Machine-learning estimates.

When the crystalline Ta₃Zr/amorphous HfO₂ interface, interfacial oxygen 2 nm⁻² is calculated with ML-DFT-r2SCAN (remark: a learned potential made the glass), the unrelaxed Wad is 3.27 J m-2. When the largely disordered NiPd/amorphous ZrO₂ interface is calculated with ML-DFT-r2SCAN (remark: a learned potential made the glass), the unrelaxed Wad is 1.51 J m-2. When the ZnTa/amorphous Al₂O₃ interface is calculated with ML-DFT-r2SCAN (remark: a learned potential made the glass), the unrelaxed Wad is 1.13 J m-2. We ran ML-DFT-r2SCAN on the Nb₃Pt/amorphous HfSiO₄ interface (remark: a learned potential made the glass) and found that its unrelaxed Wad is 1.91 J m-2. We ran ML-DFT-r2SCAN on crystalline RuZrC2 on amorphous ZrO2 (remark: a learned potential made the glass) and found that its unrelaxed Wad is 2.16 J m-2. We ran ML-DFT-r2SCAN on largely disordered RuY on amorphous Al2O3 with 2 O/nm² between them (remark: a learned potential made the glass) and found that its unrelaxed Wad is 3.82 J m-2. We ran ML-DFT-r2SCAN on crystalline Mo3W on amorphous ZrO2 with 7 O/nm² between them (remark: a learned potential made the glass) and found that its unrelaxed Wad is 2.81 J m-2. We ran ML-DFT-r2SCAN on the Be₃Ta/amorphous ZrO₂ interface, interfacial oxygen 4.5 nm⁻² (remark: a learned potential made the glass) and found that its unrelaxed Wad is 3.57 J m-2. We ran ML-DFT-r2SCAN on the WCo/amorphous HfO₂ interface, interfacial oxygen 7 nm⁻² (remark: a learned potential made the glass) and found that its unrelaxed Wad is 2.56 J m-2. We ran ML-DFT-r2SCAN on the Ru₃Hf/amorphous HfO₂ interface (remark: a learned potential made the glass) and found that its unrelaxed Wad is 2.91 J m-2. We ran ML-DFT-r2SCAN on the largely disordered NiPb/amorphous Al₂O₃ interface (remark: a learned potential made the glass) and found that its unrelaxed Wad is 0.30 J m-2. We ran ML-DFT-r2SCAN on Zr3Al on amorphous HfSiO4 with 2 O/nm² between them (remark: a learned potential made the glass) and found that its unrelaxed Wad is 2.42 J m-2. We ran ML-DFT-r2SCAN on the crystalline SbZn/amorphous HfSiO₄ interface (remark: a learned potential made the glass) and found that its unrelaxed Wad is 0.43 J m-2. We ran ML-DFT-r2SCAN on the crystalline Ta₃AlC₄/amorphous ZrO₂ interface, interfacial oxygen 4.5 nm⁻² (remark: a learned potential made the glass) and found that its unrelaxed Wad is 3.55 J m-2. We ran ML-DFT-r2SCAN on the CoTc/amorphous SiO₂ interface (remark: a learned potential made the glass) and found that its unrelaxed Wad is 1.18 J m-2. When the Sr₃Pb/amorphous Al₂O₃ interface is calculated with ML-DFT-r2SCAN (remark: a learned potential made the glass), the unrelaxed Wad is 2.31 J m-2. We ran ML-DFT-r2SCAN on Sc3Nb on amorphous ZrO2 (remark: a learned potential made the glass) and found that its unrelaxed Wad is 4.83 J m-2. When largely disordered TiY on amorphous HfO2 is calculated with ML-DFT-r2SCAN (remark: a learned potential made the glass), the unrelaxed Wad is 4.35 J m-2. When the Sb₃W/amorphous HfO₂ interface is calculated with ML-DFT-r2SCAN (remark: a learned potential made the glass), the unrelaxed Wad is 0.27 J m-2. When the largely disordered Hf₃Mo/amorphous ZrO₂ interface is calculated with ML-DFT-r2SCAN (remark: a learned potential made the glass), the unrelaxed Wad is 4.61 J m-2. When the Hf₃Sb/amorphous Al₂O₃ interface is calculated with ML-DFT-r2SCAN (remark: a learned potential made the glass), the unrelaxed Wad is 1.72 J m-2. We ran ML-DFT-r2SCAN on the Mg₃Ir/amorphous SiO₂ interface (remark: a learned potential made the glass) and found that its unrelaxed Wad is 1.27 J m-2. We ran ML-DFT-r2SCAN on the YSb/amorphous Al₂O₃ interface (remark: a learned potential made the glass) and found that its unrelaxed Wad is 1.55 J m-2. When the LaSn/amorphous SiO₂ interface is calculated with ML-DFT-r2SCAN (remark: a learned potential made the glass), the unrelaxed Wad is 1.71 J m-2.